# Estimates from a network trained on simulations for possibly hypothetical materials (not simulated directly)

We ran ML-HSE06 on the (001) facet of AgHg2BiS4 (space group I-42m, tetragonal) (from the bulk band edges) and found that its ionization energy is 5.78 eV.
We ran ML-HSE06 on the (110) facet of ScNiSb (space group F-43m, cubic) (from the bulk band edges) and found that its ionization energy is 3.99 eV.
When the (101) facet of AgFe(SO4)2 (space group C2/m, monoclinic) (from the bulk band edges) is calculated with ML-HSE06, the ionization energy is 8.44 eV.
We ran ML-r2SCAN on the (01-13) facet of ordered Sr0.8Ca0.2O (space group P3m1, trigonal) (from the bulk band edges) and found that its ionization energy is 3.50 eV.
We ran ML-HSE06 on the (120) surface of ZnSO4 (space group Pnma) (from the bulk band edges) and found that its ionization energy is 9.42 eV.
We ran ML-HSE06 on the (101) facet of ordered GaTe0.5S2.5 (space group I4/m, tetragonal) (from the bulk band edges) and found that its ionization energy is 6.26 eV.
When the (101) facet of Dy2VO5 (space group Pnma, orthorhombic) (from the bulk band edges) is calculated with ML-r2SCAN+U (remark: 4f levels left out), the ionization energy is 4.59 eV.
When the (1-10) facet of Ga(SeO4)F (space group P-1, triclinic) (from the bulk band edges) is calculated with ML-r2SCAN, the ionization energy is 9.93 eV.